In2GeTe (space group I-42d) by ML-r2SCAN → second-order elastic constant C12 36 GPa
Ca2ScFe6Re (space group I4/mmm) by ML-r2SCAN → free-carrier plasma energy without interband screening 2.6 eV
Rb₂MnV₂O₇ (space group C2/c, no. 15) by ML-HSE06 → estimated minimum direct band gap 3.5 eV
C₁₄H₁₁NO₃Se (space group P1̄, no. 2) by ML-r2SCAN → band gap E_g neglecting spin-orbit coupling (r2SCAN) 2.9 eV
TaFe₅PtW (space group C2/m, no. 12) by ML-r2SCAN → lowest plasma frequency ω_p 2.8 eV
InP₃N₆ (space group P4₃2₁2, no. 96) by ML-r2SCAN+rVV10 → estimated minimum direct band gap 3.3 eV
Ce7Ta3OsPd7Au7 (space group Pm) by ML-r2SCAN → hyperbolic bandwidth 0.00 eV
KAgThTe₃ (space group P2₁/m, no. 11) by ML-r2SCAN+rVV10 → estimated band gap with SOC 1.1 eV